# Estimates from a network trained on simulations for known or invented materials (not calculations)

* C18H12F4I2Mn2 in P-1: ML-r²SCAN+rVV10 elastic shear modulus 5.0 GPa
* Sr2AuZn4Ga3 in P-4m2, (112) surface: ML-RPBE E_ad of H using RPBE -0.06 eV
* BaNa6Ca3Si3PdS13 in I222: ML-r2SCAN meta-GGA (remark: without LO-TO splitting) maximum zone-center phonon frequency (no LO-TO splitting) 552 cm^-1
* Sc2PdSi3 in P63/mmc, neutral Si vacancy, Si-rich: ML-r2SCAN meta-GGA E_form 1.55 eV
* CaAl8ReIr in Pnma: ML-r2SCAN meta-GGA plasma frequency 2.85 eV
* La8Sc7GaO24 in P-1, (201) surface: ML-r2SCAN meta-GGA ionization potential (IP) 6.05 eV
* Al0.5625Ga0.4375N/In0.0625Al0.4375Ga0.5N on GaN(0001): ML-HSE06+SOC (remark: this method failed a lab check) conduction band offset (In0.0625Al0.4375Ga0.5N relative to Al0.5625Ga0.4375N) -0.37 eV
* ScZn11Si in C2/m, (100) surface: ML-r2SCAN meta-GGA E_vac − E_F 4.38 eV
* C17H14O3S in P-1: ML-r2SCAN meta-GGA predicted VBM–CBM gap 2.94 eV
* Sr2GdO4 in Pbam, neutral Gd vacancy, Gd-rich: ML-r2SCAN meta-GGA E_form 12.54 eV
* Pd3Pt4Zn7 in Immm, (123) surface: ML-r2SCAN meta-GGA E_vac − E_F 4.87 eV
* Ga3SnI5 in P212121, (011) surface: ML-r²SCAN+rVV10 ionization potential (IP) 5.60 eV
* Co5Ni3 in Cmmm: ML-r2SCAN meta-GGA bulk resistivity at room temperature 2.50 μΩ cm
* Cd2Ge3O8 in P4332, (110) surface, from the bulk band edges: ML-HSE06 hybrid DFT ionization potential (IP) 8.45 eV
* HfSe2 in P-3m1, Nb on Hf's site: ML-HSE06 hybrid DFT (remark: further charges may be stable) ε(1+/0) − E_v 0.45 eV
* Zr4NSi5 in C2/m: ML-r²SCAN+rVV10 elastic shear modulus 92 GPa